# Output of a DFT surrogate for known or invented materials (not calculations)

At the ML-r²SCAN and r²SCAN+rVV10 level, BaAg₂SiSSe₃ [P1, #1] shows an ion-clamped dielectric constant of 6.4. According to ML-r²SCAN+rVV10, ordered Zn₀.₅Cd₀.₅Se [P3̄, #147] has a conduction-band effective mass of 0.13 m0.